Estimated by a model fitted to DFT

Formula & System & Method & Association energy ((Fe$_{Al}$–Re$_{Al}$)$^{•••}$ formed from Fe$_{Al}^{×}$ + Re$_{Al}^{•••}$, positive if bound) [eV] \\
\hline
rhombohedral perovskite LaAlO$_{3}$ & Re atom occupying an Al lattice site adjacent to a Fe atom occupying an Al lattice site (Re$_{Al}$–Fe$_{Al}$) & surrogate HSE06 hybrid DFT & 0.14 \\